Estimates for ideal, clean interfaces

crystal & theory & remark & result \\
\hline
Fm-3m CaO(100) on Ibam SiS2(010) & ML-estimated r²SCAN+rVV10 & - & work of interfacial separation 0.22 J/m2 \\
HfGeO$_4$(001) (scheelite structure)/Sr(001) interface & ML-estimated r²SCAN+rVV10 & this method failed a lab check: a work of adhesion's change between two substrates & work of separation (WoS) 2.23 J/m2 \\
tetragonal Ga$_2$Te$_5$(100)/orthorhombic PbBr$_2$(001) stack & ML-estimated r²SCAN+rVV10 & - & work of interfacial separation 0.23 J/m2 \\
hexagonal NbN(10$\bar{1}$0)/hcp Os(0001) stack & ML-estimated r²SCAN+rVV10 & - & work of interfacial separation 3 J/m2 \\
anti-Ruddlesden–Popper Ca$_4$Bi$_2$O(001)/cubic ZnSe(110) stack & ML-estimated r²SCAN+rVV10 & - & work of interfacial separation 0.41 J/m2 \\
monoclinic Ni$_3$Sn$_4$(20$\bar{1}$)/hexagonal CdS(10$\bar{1}$0) stack & ML-estimated r²SCAN+rVV10 & this method failed a lab check: work of separation & work of interfacial separation 1.1 J/m2 \\
hexagonal YGa$_2$(11$\bar{2}$0)/orthorhombic LaOS(110) stack & ML-estimated r²SCAN+rVV10 & this method failed a lab check: work of separation & work of interfacial separation 1.67 J/m2 \\
AuCu3-type TmIn$_3$(100)/bcc V(100) stack & ML-estimated r²SCAN+rVV10 & - & work of interfacial separation 3.18 J/m2 \\
Cmcm ScGe2(021) on I4/mmm In(001) & ML-estimated r²SCAN+rVV10 & - & work of interfacial separation 1.36 J/m2 \\
hexagonal ScTe(10$\bar{1}$0)/orthorhombic YSi(001) stack & ML-estimated r²SCAN+rVV10 & - & work of interfacial separation 0.72 J/m2 \\
fcc Pb(100)/α-Ti$_2$Se(100) stack & ML-estimated r²SCAN+rVV10 & - & work of interfacial separation 1.94 J/m2 \\
orthorhombic Al$_4$CO$_4$(010)/orthorhombic Zn$_2$SnO$_4$(010) [spinel (110)] stack & ML-estimated r²SCAN+rVV10 & - & work of interfacial separation 2.02 J/m2 \\
Pm-3m YbIn(110) on Pm-3n Nb3Au(110) & ML-estimated r²SCAN+rVV10 & - & work of interfacial separation 3.17 J/m2 \\
Re-ended ReB$_2$(0001) (rhenium diboride structure)/K(110) interface & ML-estimated r²SCAN+rVV10 & this method has passed no lab check, and failed one on pairs that react & work of separation (WoS) 1.1 J/m2 \\
cubic Mo$_3$Si(111)/trigonal MgI$_2$(0001) stack & ML-estimated r²SCAN+rVV10 & this method failed a lab check: work of separation & work of interfacial separation 0.79 J/m2 \\
hexagonal Zr(0001)/tetragonal Ta$_2$Se(001) stack & ML-estimated r²SCAN+rVV10 & - & work of interfacial separation 1.96 J/m2 \\
Pm-3m FeNi3(100) on P63/mmc V2AlC(0001) & ML-estimated r²SCAN+rVV10 & - & work of interfacial separation 6.05 J/m2 \\
trigonal Ag$_2$BaS$_2$(0001)/orthorhombic SrCO$_3$(101) stack & ML-estimated r²SCAN+rVV10 & - & work of interfacial separation 0.47 J/m2 \\
hexagonal Pm(0001)/cubic Si(111) stack & ML-estimated r²SCAN+rVV10 & this method failed a lab check: work of separation & work of interfacial separation 3.3 J/m2 \\
tetragonal Co$_2$B(101)/rhombohedral AgScO$_2$(01$\bar{1}$2) stack & ML-estimated r²SCAN+rVV10 & this method failed a lab check: work of separation & work of interfacial separation 1.6 J/m2 \\
cubic Yb(111)/cubic ScAl$_3$(111) stack & ML-estimated r²SCAN+rVV10 & - & work of interfacial separation 1.96 J/m2 \\
tetragonal SrGa$_4$(112)/orthorhombic Zn$_2$SnO$_4$(001) [spinel (100)] stack & ML-estimated r²SCAN+rVV10 & this method failed a lab check: work of separation & work of interfacial separation 1.79 J/m2 \\
Cmcm ZrSi(111) on Pnma GaO2H(100) & ML-estimated r²SCAN+rVV10 & this method failed a lab check: work of separation & work of interfacial separation 0.75 J/m2 \\
Heusler Co$_2$MnGe(110)/rhombohedral LaCuO$_2$(11$\bar{2}$0) stack & ML-estimated r²SCAN+rVV10 & this method failed a lab check: work of separation & work of interfacial separation 1.38 J/m2 \\